Surrogate-model predictions for possibly hypothetical materials (not calculations)

Calculations on α-Rb₂C₂O₄ with ML-HSE06 hybrid DFT yield an ε_inf of 2.3.
Calculations on lanthanum substituting for aluminum in Mg₃InAlSe₆ (space group R3, No. 146) (under the most favorable growth conditions for the defect) with ML-r2SCAN with HSE06 band edges (remark: further charges may be stable) yield a formation energy (EF = Eg/2) of 1.4 eV.
Calculations on a film of Sn(100) on 4H-structured SiC(11−20) with ML-r2SCAN+rVV10 with HSE06 band edges yield an n-type Schottky barrier of 1.5 eV.
Calculations on the (11-1) facet of La₅Al₃Zn₂Rh₆ (space group Cm, No. 8) with ML-r2SCAN meta-GGA yield a WF of 2.9 eV.
Calculations on the GaBO₃(10-11)/ZnSb₂O₆(100) interface with ML-r2SCAN+rVV10 with HSE06 band edges yield a valence band offset Ev(GaBO₃) − Ev(ZnSb₂O₆) of 0.2 eV.
With ML-r2SCAN meta-GGA, we obtain for Zn₃(AsO₄)₂ (space group P2₁/m, No. 11) a r2SCAN-calculated ε_inf of 3.3.
With ML-r2SCAN meta-GGA, we obtain for Ta₂Bi₃PdW₂ (space group P3m1, No. 156) an estimated E_gap of 0.0 eV.
With ML-HSE06 hybrid DFT, we obtain for ZnAgTiTaO₆ (space group F-43m, No. 216) (remark: without LO-TO splitting) a highest Γ-point phonon frequency of 877 cm-1.